HfZnMg (Imma), (011) facet by ML-RPBE → RPBE adsorption energy of O -2.5 eV